Estimates, from a fitted model

# ML-estimated forbidden gap [eV]
Ca0.9Sr0.1O: 6.54
Bi0.51Dy0.49SbO4: 3.24
PRbS4Zn: 3.57
SbRhSe: 0.74
orthorhombic BaZrTe3 (Pnma): 0.37
Mn1.6Co2.4Nb2O9: 2.24
CsSmZnS3: 3.23
Cs2SI2Cl4: 2.17